In place of calculations or measurements, all entries below give a machine-learned model's estimate of what the named method would yield. Some random noise has been added.

Entry for Ni at an interstitial site added to the dopant-decorated vacancy B4V in germanium: ML-predicted HSE06 trap binding energy (last interstitial only, all species neutral, positive if trapped) = 1.8 eV.
If you need the pair binding strength (energy by which the neutral pair lies below its separate neutral constituents) for an extra Cr atom between lattice sites next to a single Ge vacancy in SiGe, ordered as zinc blende (the real alloy is random), ML-predicted HSE06 gives 2.4 eV.
In the ML-predicted HSE06 description of Zr substituting for Ge with the Cl-on-Ge substitution as its nearest neighbour in Ge, the neutral-pair binding energy is about 2.6 eV.
With the ML-predicted HSE06 functional, the binding energy (cost of moving the two defects far apart, all species neutral) for an interstitial Cl atom next to substitutional Ti in germanium works out to 1.1 eV.
With ML-predicted HSE06, the pairing energy (isolated neutral defects minus neutral pair, positive if bound) for the Hf_i defect directly beside a single Zn atom replacing Ge in Ge (Fd-3m) is 1.3 eV.
As for the vacancy-dopant cluster PZnV in Ge (Fd-3m) (remark: all defects neutral), the cumulative binding energy with ML-predicted HSE06 comes out at 2.22 eV.
Note that the ML-predicted HSE06 trapping energy (energy released when the neutral cluster binds one more neutral interstitial) for the dopant-decorated vacancy As2V in Ge (Fd-3m) after capturing interstitial Pt is 3.59 eV.
Note that the ML-predicted HSE06 complex binding energy (sum of the two neutral formation energies minus that of the neutral pair) for one F atom in place of a host Ge atom next to the Ag_Si substitutional defect in SiGe (F-43m) is 2.5 eV.
Based on ML-predicted HSE06, the interstitial binding energy (relative to the existing neutral cluster and a distant neutral interstitial, positive if bound) for an extra Ag atom between lattice sites attached to a monovacancy with three P substituted in its first shell in germanium is estimated at about 3.7 eV.
